Approximate values from a learned model for materials that may not exist.

| Formula | Symmetry | Theory | Result |
|---|---|---|---|
| monoclinic CuAuIn₂Te₂Se₂ | C2 | ML-r²SCAN+rVV10 | T_Debye 174 K |
| Cu3MnCdO5 | Cm | ML-r²SCAN+U | E-modulus 79 GPa |